Approximate values: calculated results with some random noise added.

Going by approximate hybrid DFT (HSE06), the charge-state transition level (2−/3−) referenced to the VBM for a defect pair of substitutional Al and a single vacancy in diamond (C) (remark: Al_C–v_C(-3) may not be converged) should be about 3.78 eV.
This section concerns a defect pair of La on the Ca site and Na on the Ca site in alpha-CaF2, whose charge-state transition level (+/0) referenced to the VBM in approximate DFT (r2SCAN) is about -0.24 eV.
Note on a defect pair of Mg on the Hf site and S on the O site in baddeleyite-type HfO2 (remark: Mg_Hf–S_O(+6) may not be converged; Mg_Hf–S_O(+4) may not be converged): charge-state transition level (6+/4+) referenced to the VBM with approximate PBE0 is 0.82 eV.
In approximate DFT (r2SCAN), the charge-state transition level (3+/+) referenced to the VBM associated with a defect pair of Al on the Zn site and the O vacancy in zinc oxide ZnO is about 0.77 eV.
We consider Ta on Hf's site next to interstitial N in monoclinic HfO2 (P21/c) (remark: Ta_Hf–N_i(-2) can rearrange into a lower defect; Ta_Hf–N_i can rearrange into a lower defect), for which the approximate DFT (r2SCAN) charge-state transition level (0/2−) referenced to the VBM is about 3.03 eV.
Q: What is the approximate hybrid DFT (HSE06) charge-state transition level (+/0) referenced to the VBM for a defect pair of F on the O site and N on the O site in cubic Sc2O3 (Ia-3)? A: about 1.56 eV.
Approximate hybrid DFT (HSE06) | a defect pair of C on the Si site and S on the O site in α-quartz SiO2 (P3221) (remark: C_Si–S_O can rearrange into a lower defect) | charge-state transition level (0/−) referenced to the VBM | 7.3 eV
For Y on La's site next to Y on La's site in hexagonal La2O3 (P-3m1), we find the approximate DFT (r2SCAN) charge-state transition level (0/−) referenced to the VBM to be 3.81 eV.
